Estimates, from a fitted model

# ML-estimated volume per atom [Å³]; ML-estimated room-temperature thermal conductivity [W/(m K)]; ML-estimated bulk modulus [GPa]; ML-estimated indentation hardness [HV]
RbGaO₂: 16.41 4.24 74 420
Ba₉Tb₂O₁₂: 19.87 1.19 81 470
Sc₂Pt₃P₂ (Pbam): 15.77 4.62 170 762
Tl₄Sn₅As₀.₀₃Sb₇.₉₇Se₂₄ (C2/m): 27.8 0.63 28.1 80
Gd4C2I3: 26.6 1.70 40.4 290
Cs₄BaTe₃I₁₂: 46.9 0.274 11.2 62
SrLi₃I₄NO₃: 24.3 0.93 22.8 140
Zn₀.₅Cd₀.₅Sb: 26.5 1.95 49.8 210
SbH8CTeN3O4: 11.36 0.92 17.9 110
NaPH₂OCl₆: 21.5 0.68 10.2 73
In₂Pd₅: 15.97 52 152 360
Fe₅NiSe₂: 13.90 5.01 93 350
AlOF: 9.65 25.0 156 1200
La₂NiN₃: 14.79 5.5 131 800
LaH3V2O8 (P-1): 11.72 1.96 59 380
CaTi2C3O6F6: 13.87 2.11 28.5 320
Ni₂VBO₆: 9.90 4.67 139 900
Ca₂NCl: 19.09 4.79 66 420
RbSiOF₃: 16.02 1.23 27.5 260
Bi₂Sb₃S₉: 24.4 0.91 31.8 110
Fe₅Rb₂P₆O₂₄: 13.26 3.64 63 772
KZnH₂Se₂ClO₆: 14.80 1.09 26.9 190
Si2S3N4O4: 17.09 5.3 16.2 290
Cs₂H₁₆Pb₃C₄I₈As₄: 22.5 0.87 12.4 120
NaC₃O₃Cl₄H₅S: 15.34 1.08 10.6 90
BaTi(PO4)2: 13.75 2.68 59 681
Fe₂S₉Se₂: 22.1 2.74 21.5 200
Mo₂B₃H₈C₆BrO₆: 12.53 3.32 15.5 310
KMgP₃Se₉: 27.1 1.01 18.9 170
InHg₃As₂Cl₃: 26.0 0.64 30.0 110
TbAg4F8: 14.88 0.72 64 170
BaYNaTe₃: 34.1 1.12 30.4 150